crystal & space group & case & theory & remark & result \\
\hline
amorphous S4Si3Te70Se23 & - & - & ML-HSE06 & a learned potential made the glass & estimated band gap (tail states excluded) 1.3 eV \\
body-centered cubic Au & - & Rh at infinite dilution & ML-r²SCAN & - & dissolution energy from the elemental solute 0.5 eV \\
amorphous Sn53P35Nb12 oxide & - & - & ML-r²SCAN+rVV10 & a learned potential made the glass & formation energy per atom (E$_{form}$) -2.1 eV atom⁻¹ \\
Bi & R-3m & dilute Ge solute & ML-r²SCAN+rVV10 & - & dissolution energy from the elemental solute 0.7 eV \\
Cs$_{2}$MnSnTe$_{4}$ & Fddd, #70 & - & ML-r²SCAN+rVV10 & - & hole effective mass 2.6 m_e \\
trigonal MgCl$_{2}$(0001)/β-TeO$_{3}$(01$\bar{1}$2) junction & - & - & ML-r²SCAN+rVV10 with HSE06 band edges & - & valence band lineup (film measured from the substrate) 1.5 eV \\
Hf6Si4Se15S15 & P3m1 & (10-11) surface & ML-r²SCAN & - & surface energy σ 0.3 J/m2 \\
ZnNi7 & Fm-3m & neutral Ni vacancy, Ni-rich & ML-r²SCAN & - & formation enthalpy 1.4 eV \\